{"compound": "Ag(111)–YF3(010) interface", "method": "ML-r2SCAN+rVV10", "remark": "this method failed a lab check", "contact angle [degrees]": 135}
{"compound": "AgMg(110)–rutile-structured GeO2(110) interface", "method": "ML-r2SCAN+rVV10", "remark": "this method failed a lab check", "contact angle [degrees]": 47}
{"compound": "Pd(001)–OsB2(210) interface", "method": "ML-r2SCAN+rVV10", "remark": "this method failed a lab check", "contact angle [degrees]": 32}
{"compound": "Rh(001)–Ti-terminated Ti2AlN(0001) interface", "method": "ML-r2SCAN+rVV10", "remark": "this method failed a lab check", "contact angle [degrees]": 3}
{"compound": "AgMg(110)–ZnO(10−10) interface", "method": "ML-r2SCAN+rVV10", "remark": "this method failed a lab check", "contact angle [degrees]": 55}
{"compound": "CuPd(110)–C-terminated Ti3AlC(111) interface", "method": "ML-r2SCAN+rVV10", "remark": "this method failed a lab check", "contact angle [degrees]": 13}
{"compound": "Pt(001)–MoSi-terminated Mo5Si3(110) interface", "method": "ML-r2SCAN+rVV10", "remark": "this method failed a lab check", "contact angle [degrees]": 10}
{"compound": "Pt3Sn(111) on Ca-ended CaSnO3(010) (orthorhombic perovskite structure)", "method": "ML-r2SCAN+rVV10", "remark": "this method failed a lab check", "contact angle [degrees]": 111}
{"compound": "Al(111)–SrHfO3(001) interface", "method": "ML-r2SCAN+rVV10", "remark": "this method failed a lab check", "contact angle [degrees]": 73}
{"compound": "NiAl(110) on Ga2O3(100) (β-gallia structure)", "method": "ML-r2SCAN+rVV10", "remark": "this method failed a lab check", "contact angle [degrees]": 126}
{"compound": "Zr(0001) on Na2O(111) (antifluorite structure)", "method": "ML-r2SCAN+rVV10", "remark": "this method failed a lab check", "contact angle [degrees]": 129}
{"compound": "Os(0001)–V2O5(001) interface", "method": "ML-r2SCAN+rVV10", "remark": "this method failed a lab check", "contact angle [degrees]": 133}
{"compound": "Pt3Sn(111)–IrO2(100) interface", "method": "ML-r2SCAN+rVV10", "remark": "this method failed a lab check", "contact angle [degrees]": 70}
{"compound": "Pd(111)–B-terminated ScB2(0001) interface", "method": "ML-r2SCAN+rVV10", "remark": "this method failed a lab check", "contact angle [degrees]": 0}
{"compound": "Sb(0001)–VC(001) interface", "method": "ML-r2SCAN+rVV10", "remark": "this method failed a lab check", "contact angle [degrees]": 6}
{"compound": "Bi(0001) on LaAlO3(10−10) (rhombohedral perovskite structure)", "method": "ML-r2SCAN+rVV10", "remark": "this method failed a lab check", "contact angle [degrees]": 80}